Surrogate-model predictions

[estimated r2SCAN+rVV10] Sb2S3(100) with a NaInS2(10-14) overlayer: work of separation = 0.31 J/m²
[estimated r2SCAN+rVV10] ZrSi2(001) with a Pt2B(0001) overlayer: work of separation = 3.74 J/m²
[estimated r2SCAN+rVV10] BaNiO3(10-10) with a BeO2H2(001) overlayer: work of separation = 0.69 J/m²
[estimated r2SCAN+rVV10] Im-3m W(110) on Pnma Ca3SiO(110) (remark: this method failed a lab check: work of separation): work of separation = 1.99 J/m²
[estimated r2SCAN+rVV10] CdBr2(0001) with an Al(100) overlayer (remark: this method failed a lab check: work of separation): work of separation = 0.22 J/m²
[estimated r2SCAN+rVV10] ZrS(001) with a Rh(100) overlayer: work of separation = 2.73 J/m²
[estimated r2SCAN+rVV10] Tm(0001) with a TiSi2(010) (Cmcm) overlayer: work of separation = 3.7 J/m²
[estimated r2SCAN+rVV10] Ti6Ge5(010) with a NbAs(103) overlayer: work of separation = 2.57 J/m²
[estimated r2SCAN+rVV10] P6/mmm VB2(10-12) on I-4 Cu2ZnGeTe4(001) (remark: this method failed a lab check: work of separation): work of separation = 2.27 J/m²
[estimated r2SCAN+rVV10] HfSi(210) with a TiGa3(112) overlayer: work of separation = 2.76 J/m²
[estimated r2SCAN+rVV10] P41212 Ti5Si4(100) on P63mc CdS(10-10) (remark: this method failed a lab check: work of separation): work of separation = 1.81 J/m²
[estimated r2SCAN+rVV10] P63/mmc Ti2AlC(0001) on P6/mmm AlB2(0001): work of separation = 7.16 J/m²
[estimated r2SCAN+rVV10] Sr3GaN3(0001) with a Ti2O(10-10) overlayer (remark: this method failed a lab check: work of separation): work of separation = 3.11 J/m²
[estimated r2SCAN+rVV10] AlNbO4(20-1) with a HoTl(100) overlayer (remark: this method failed a lab check: work of separation): work of separation = 2.26 J/m²
[estimated r2SCAN+rVV10] CrO2(100) with a PdCoO2(0001) overlayer: work of separation = 2.23 J/m²
[estimated r2SCAN+rVV10] Sc(0001)/MgTiO3(10−14) interface (remark: this method failed a lab check: a work of adhesion's change between two substrates): work of separation = 2.17 J/m²